# Surrogate-model predictions for materials that may not exist (not first-principles results)

ML-HSE06 run on NaSnAsO₄ (Pnma) finished: electronic part of the relative permittivity (εel) = 3.3
ML-PBEsol+U run on Ti₂AlPdO₆ (R3) finished: electronic part of the relative permittivity (εel) = 9